Estimates, from a fitted model

ML-estimated bulk modulus [GPa]
W-Nb-Au compound WNbAu (space group No. 229): 230
Mg0.975Al0.0918Li0.0102Si0.922O2.974: 150
Nb2PbB: 160
iron oxide (Fe12O5) (space group No. 162): 140
Ba2B2Si5HO15: 79
V-Nb compound VNb2: 170
Na2Ni(ZrO3)2: 130
Zn-Sr compound Zn22Sr: 76